Estimated by a model fitted to DFT

{"compound": "SiC", "space_group": "F-43m", "system": "interstitial N diffusion, 3C, charge -1", "method": "ML-predicted r2SCAN", "migration barrier [eV]": 2.1}
{"compound": "Cu", "system": "Cd_Cu–V_Cu complex, fcc", "method": "ML-r2SCAN", "activation energy for migration [eV]": 0.84}
{"compound": "SrTiO3", "space_group": "I4/mcm", "system": "+1 state of In atom at an interstitial site, tetragonal", "method": "estimated HSE06", "migration barrier [eV]": 1.13}
{"compound": "Ga2O3", "system": "W on Ga moving with a neighbouring V_Ga in the 0 charge state, β-phase", "method": "ML-r2SCAN", "migration barrier [eV]": 2.93}
{"compound": "HfO2", "space_group": "P21/c", "system": "Te migration by the vacancy mechanism, monoclinic, on O's site, paired with a vacancy of O, charge 0", "method": "surrogate HSE06", "migration barrier [eV]": 3.54}
{"compound": "Al2O3", "space_group": "C2/m", "system": "Y migration by the interstitial mechanism, θ-phase, charge +3", "method": "ML-estimated r2SCAN", "migration energy [eV]": 1.32}
{"compound": "ZrO2", "system": "Ag_Zr–V_Zr complex in the -6 charge state, monoclinic", "method": "ML-estimated r2SCAN", "migration barrier [eV]": 2.26}
{"compound": "SiO2", "system": "Zr(i) carrying total charge +4, α-quartz", "method": "ML-estimated HSE06", "migration barrier [eV]": 1.08}